Machine-learning estimates, not calculations

At the ML-predicted HSE level, a K–Nb defect pair (K_{i}–Nb_{Hf}) in m-HfO2 (remark: shallow levels aren't counted) shows an ε(0/-) − E_v of 5.65 eV.